Estimates from a network trained on simulations:

monoclinic Ca3Ti8Zn16Ge21 (P2/m) | ML-r2SCAN meta-GGA | absorptive part of the interband relative permittivity at 0.75 eV: 29.1
tetragonal MnHfAs2 (I41/amd) | ML-r2SCAN meta-GGA | absorptive part of the interband relative permittivity at 0.75 eV: 22.2
Mg35Si14Ge2Mo5 (P-1) | ML-r2SCAN meta-GGA | absorptive part of the interband relative permittivity at 0.75 eV: 23.6
tetragonal HfPtCu (I4mm) | ML-r2SCAN meta-GGA | absorptive part of the interband relative permittivity at 0.75 eV: 4.43
tetragonal Au6InSn (I4/mmm) | ML-r2SCAN meta-GGA | absorptive part of the interband relative permittivity at 0.75 eV: 45.0
orthorhombic TmAlSn (Pnma) | ML-r2SCAN meta-GGA | absorptive part of the interband relative permittivity at 0.75 eV: 46.0
hexagonal Zr6CoSn2 (P-62m) | ML-r2SCAN meta-GGA | absorptive part of the interband relative permittivity at 0.75 eV: 32.6
LaSc2Mn2 (P6/mmm) | ML-r2SCAN meta-GGA | absorptive part of the interband relative permittivity at 0.75 eV: 44.6
hexagonal Ti2TaPt (P63/mcm) | ML-r2SCAN meta-GGA | absorptive part of the interband relative permittivity at 0.75 eV: 57
rhombohedral Er2Ir3Ge (R-3m) | ML-r2SCAN meta-GGA | absorptive part of the interband relative permittivity at 0.75 eV: 49.3
tetragonal Zr3Co2Zn (P4/mmm) | ML-r2SCAN meta-GGA | absorptive part of the interband relative permittivity at 0.75 eV: 37.3
hexagonal Hf3Zr6Hg2O5 (P-6m2) | ML-r²SCAN+rVV10 | absorptive part of the interband relative permittivity at 0.75 eV: 31.4
tetragonal Ge5BiSe4 (I4/m) | ML-r²SCAN+rVV10 | absorptive part of the interband relative permittivity at 0.75 eV: 31.7
trigonal Sc2Pd12Si7 (P-3) | ML-r2SCAN meta-GGA | absorptive part of the interband relative permittivity at 0.75 eV: 51.2
orthorhombic IrRh5Al6 (Immm) | ML-r2SCAN meta-GGA | absorptive part of the interband relative permittivity at 0.75 eV: 24.3
Ga4Ir3Zn (I4/mmm) | ML-r2SCAN meta-GGA | absorptive part of the interband relative permittivity at 0.75 eV: 36.0
tetragonal Sc4Nb2CuGe2Pd9 (I4/mmm) | ML-r2SCAN meta-GGA | absorptive part of the interband relative permittivity at 0.75 eV: 44.5
trigonal Y2Al2Pd6Au5 (P-3m1) | ML-r2SCAN meta-GGA | absorptive part of the interband relative permittivity at 0.75 eV: 54
ZrRhZnIn (F-43m) | ML-r2SCAN meta-GGA | absorptive part of the interband relative permittivity at 0.75 eV: 4.65
LiPt2Te2 (R-3m) | ML-r2SCAN meta-GGA | absorptive part of the interband relative permittivity at 0.75 eV: 29.2
rhombohedral RhPt6Al8 (R-3) | ML-r2SCAN meta-GGA | absorptive part of the interband relative permittivity at 0.75 eV: 23.4
monoclinic Sm3Zn4Al7 (C2/m) | ML-r2SCAN meta-GGA | absorptive part of the interband relative permittivity at 0.75 eV: 42.9
Fe5Pd2Rh (I4/mmm) | ML-r2SCAN meta-GGA | absorptive part of the interband relative permittivity at 0.75 eV: 36.2
Sr2CuAu3Al4 (P-4m2) | ML-r2SCAN meta-GGA | absorptive part of the interband relative permittivity at 0.75 eV: 50.9
orthorhombic Ba2Ca2In3Bi4O3 (Amm2) | ML-r²SCAN+rVV10 | absorptive part of the interband relative permittivity at 0.75 eV: 4.71
tetragonal Y16Ga4Fe8Pd (P4/nmm) | ML-r2SCAN meta-GGA | absorptive part of the interband relative permittivity at 0.75 eV: 38.8
rhombohedral La4SN2 (R-3m) | ML-r²SCAN+rVV10 | absorptive part of the interband relative permittivity at 0.75 eV: 32.1
Zr3Ir2Pd3 (Cmcm) | ML-r2SCAN meta-GGA | absorptive part of the interband relative permittivity at 0.75 eV: 44.7
Mg2ZnGa3 (Cmcm) | ML-r2SCAN meta-GGA | absorptive part of the interband relative permittivity at 0.75 eV: 61
orthorhombic SrSn3Se4 (Cmmm) | ML-r²SCAN+rVV10 | absorptive part of the interband relative permittivity at 0.75 eV: 5.8
monoclinic ZnAu6Mg2 (C2/m) | ML-r2SCAN meta-GGA | absorptive part of the interband relative permittivity at 0.75 eV: 55
tetragonal BaRh2InGa (P4/nmm) | ML-r2SCAN meta-GGA | absorptive part of the interband relative permittivity at 0.75 eV: 49.3